Estimated by a model fitted to DFT

Compound & Space group & System & Theory & Result \\
\hline
4H-carborundum & P63mc & defect pair of a carbon antisite on the silicon site and a substitutional yttrium impurity at the carbon site & surrogate DFT-HSE06 & pairing energy (> 0 is attractive) for C_Si[0] + Y_C[1+] ⇌ (C_Si–Y_C)[1+] 2.59 eV \\
bixbyite indium sesquioxide & Ia-3 & defect pair of a substitutional aluminum impurity at the indium site and the chromium interstitial & surrogate DFT-HSE06 & pairing energy (> 0 is attractive) for neutral pair from neutral constituents 0.4 eV \\
theta-aluminium oxide & - & defect pair of a substitutional carbon impurity at the oxygen site and a substitutional fluorine impurity at the oxygen site & ML-predicted DFT-HSE06 & pairing energy (> 0 is attractive) for neutral pair from neutral constituents 3.53 eV \\
monoclinic HfO2 & P21/c & vacancy of O next to interstitial vanadium (V, which isn't a vacancy) & ML-predicted DFT-HSE06 & pairing energy (> 0 is attractive) for Fermi energy at the conduction band edge 1.34 eV \\
zinc-blende gallium(III) arsenide & - & defect pair of a substitutional carbon impurity at the arsenic site and a substitutional cadmium impurity at the gallium site & ML-predicted DFT-HSE06 & pairing energy (> 0 is attractive) for C_As[1−] + Cd_Ga[1−] ⇌ (C_As–Cd_Ga)[2−] -0.25 eV \\
diamond cubic elemental silicon & Fd-3m & defect pair of substitutional selenium and the vanadium interstitial & ML-predicted DFT-HSE06 & pairing energy (> 0 is attractive) for Fermi energy at mid-gap 0.89 eV \\
quartz-type germanium oxide & - & defect pair of a substitutional beryllium impurity at the germanium site and a substitutional chlorine impurity at the oxygen site & ML-predicted DFT-HSE06 & pairing energy (> 0 is attractive) for Fermi energy at mid-gap 2.89 eV \\
α-quartz silicon dioxide & P3221 & defect pair of a substitutional rhenium impurity at the silicon site and the chromium interstitial & ML-estimated DFT-HSE06 & pairing energy (> 0 is attractive) for neutral pair from neutral constituents 1.53 eV \\
wurtzite GaN & P63mc & Ge on Ga's site next to P on Ga's site & ML-predicted DFT-HSE06 & pairing energy (> 0 is attractive) for Ge_Ga[1+] + P_Ga[0] ⇌ (Ge_Ga–P_Ga)[1+] 0.27 eV \\
germanium-I & - & defect pair of substitutional carbon and substitutional magnesium & surrogate DFT-HSE06 & pairing energy (> 0 is attractive) for neutral pair from neutral constituents 0.76 eV \\
HfZrO4 (hafnium zirconate) & Pc & defect pair of a substitutional tantalum impurity at the hafnium site and a substitutional titanium impurity at the hafnium site, an ordered alloy & surrogate DFT-HSE06 & pairing energy (> 0 is attractive) for Ta_Hf[1+] + Ti_Hf[2+] ⇌ (Ta_Hf–Ti_Hf)[3+] -0.07 eV \\
monoclinic zirconium oxide & - & defect pair of a substitutional scandium impurity at the zirconium site and the cobalt interstitial & ML-DFT-HSE06 & pairing energy (> 0 is attractive) for Sc_Zr[0] + Co_i[3+] ⇌ (Sc_Zr–Co_i)[3+] 0.55 eV \\